Surrogate-model predictions

Formula & Theory & Remark & Interfacial work of separation [J m⁻²] \\
\hline
Pnma Sr$_{3}$GeO(010) covered by Pnma ZrGe(010) & ML-predicted r2SCAN+rVV10 & this method failed a lab check: work of separation & 1.52 \\
Fm$\bar{3}$m Cu(110) covered by I4$_{1}$/amd Sn(110) & ML-predicted r2SCAN+rVV10 & - & 2.27 \\
Pnma ZrGe(010) covered by P6/mmm TaB$_{2}$(0001) & ML-predicted r2SCAN+rVV10 & - & 3.89 \\
P6/mmm HfB$_{2}$(11$\bar{2}$0) covered by Cmcm TiSi$_{2}$(010) & ML-predicted r2SCAN+rVV10 & - & 3.98 \\
Cmcm InVO$_{4}$(011) covered by P4/mmm FeNi(001) & ML-predicted r2SCAN+rVV10 & this method failed a lab check: work of separation & 1.94 \\
P4/nmm ZrS(001) covered by Pm$\bar{3}$m CuAu$_{3}$(100) & ML-predicted r2SCAN+rVV10 & - & 1.22 \\
P63mc Ru7B3(11-20) on P42/mnm SnO2(100) & ML-predicted r2SCAN+rVV10 & this method failed a lab check: work of separation & 2.57 \\
Pm$\bar{3}$m FeRh(110) covered by Cmcm ZrSi$_{2}$(001) & ML-predicted r2SCAN+rVV10 & - & 3.33 \\
Fm$\bar{3}$m RbI(100) covered by Fm$\bar{3}$m LaTe(100) & ML-predicted r2SCAN+rVV10 & this method failed a lab check: work of separation & 0.27 \\
Pm$\bar{3}$m FeCo(110) covered by Pm$\bar{3}$m MgPd(100) & ML-predicted r2SCAN+rVV10 & - & 3.05 \\
Pm$\bar{3}$m SrTiO$_{3}$(110) covered by Im$\bar{3}$m W(110) & ML-predicted r2SCAN+rVV10 & this method failed a lab check: work of separation & 2.03 \\
Pnma NiGe(001) covered by Pbam Ti$_{9}$Se$_{2}$(100) & ML-predicted r2SCAN+rVV10 & - & 4.02 \\
I4/mmm In(101) covered by Pm$\bar{3}$n Nb$_{3}$Pt(100) & ML-predicted r2SCAN+rVV10 & - & 2.78 \\
Pm$\bar{3}$m YZn(110) covered by Pm$\bar{3}$n Mo$_{3}$Ga(100) & ML-predicted r2SCAN+rVV10 & - & 3.3 \\
Im$\bar{3}$m Na(100) covered by P$\bar{6}$m2 NbN(10$\bar{1}$0) & ML-predicted r2SCAN+rVV10 & - & 1.27 \\
P$\bar{3}$m1 MgI$_{2}$(01$\bar{1}$1) covered by Pm$\bar{3}$m BaMoO$_{3}$(100) & ML-predicted r2SCAN+rVV10 & this method failed a lab check: work of separation & 0.91 \\